1. Sr₃Mg₆Ga₅ [Immm]: ML-r2SCAN θD 309 K